ML-r²SCAN+rVV10 with HSE06 band edges predicts that a tetragonal Ga2AsP(100) [zincblende (110)]/tetragonal SnO2(100) stack has a VBO (film relative to the substrate) of 3.03 eV.
ML-r²SCAN+rVV10 with HSE06 band edges gives I-43d Th3P4(100) on Fm-3m PbTe(100) a VBO (film relative to the substrate) of 0.00 eV.
ML-r²SCAN+rVV10 with HSE06 band edges gives a rhombohedral NaHF2(01-12)/perovskite SrBiO3(10-1) stack a VBO (film relative to the substrate) of -5.31 eV.
ML-r²SCAN+rVV10 with HSE06 band edges predicts that R3m MoS2(0001) on Cmcm YBO3(100) has a VBO (film relative to the substrate) of 1.34 eV.
ML-r²SCAN+rVV10 with HSE06 band edges predicts that Cmcm CaSO4(010) on Pm-3m SrTiO3(100) has a VBO (film relative to the substrate) of -1.60 eV.
ML-r²SCAN+rVV10 with HSE06 band edges predicts that a cubic Sc2O3(100)/tetragonal NaMgAs(001) stack has a VBO (film relative to the substrate) of -3.08 eV.
ML-r²SCAN+rVV10 with HSE06 band edges gives an orthorhombic CaSc2O4(100)/cubic PoO2(111) stack a VBO (film relative to the substrate) of 0.17 eV.
ML-r²SCAN+rVV10 with HSE06 band edges predicts that Pnma BaH2(001) on P21/m HfS3(001) has a VBO (film relative to the substrate) of 1.26 eV.
ML-r²SCAN+rVV10 with HSE06 band edges predicts that a cubic C(111)/orthorhombic Si2N2O(110) stack has a VBO (film relative to the substrate) of 1.31 eV.
ML-r²SCAN+rVV10 with HSE06 band edges predicts that a ferroelectric orthorhombic ZrO2(100)/monoclinic Ba3As14(010) stack has a VBO (film relative to the substrate) of -3.01 eV.
ML-r²SCAN+rVV10 with HSE06 band edges predicts that an orthorhombic La2TiO5(001)/monoclinic AlNbO4(001) stack, lattice match 2 has a VBO (film relative to the substrate) of 0.57 eV.
ML-r²SCAN+rVV10 with HSE06 band edges predicts that a cubic InP(110)/M'-GdTaO4(001) stack (remark: 4f levels left out) has a VBO (film relative to the substrate) of 3.11 eV.
ML-r²SCAN+rVV10 with HSE06 band edges predicts that a hexagonal BN(0001)/cubic Mg2Sn(110) stack has a VBO (film relative to the substrate) of -3.19 eV.
ML-r²SCAN+rVV10 with HSE06 band edges predicts that a chalcopyrite-type CuPN2(110)/trigonal BaMg2Sb2(0001) stack has a VBO (film relative to the substrate) of -0.83 eV.
ML-r²SCAN+rVV10 with HSE06 band edges gives an orthorhombic RbO(001)/orthorhombic Sb2Se3(100) stack a VBO (film relative to the substrate) of 0.49 eV.
ML-r²SCAN+rVV10 with HSE06 band edges predicts that a cubic CaF2(110)/ferroelectric orthorhombic HfO2(110) stack has a VBO (film relative to the substrate) of -2.79 eV.